triclinic BaMn₄O₈Sr (P1, no. 1) was studied in ML-r2SCAN+U, where its Poisson ratio (ν) equals 0.29. Within ML-DFT (r2SCAN), monoclinic Na₃O₈P₂Sm (P2₁/m, no. 11) is found to have a Poisson ratio (ν) of 0.28.